Surrogate-model predictions

Crystal	System	Functional	Binding energy of the complex formed via W_Hf(-1) + v_O(0) → W_Hf–v_O(-1) [eV]
ferroelectric orthorhombic HfO2	substitutional W on the Hf site paired with the O monovacancy at nearest-neighbour distance	surrogate HSE06	1.11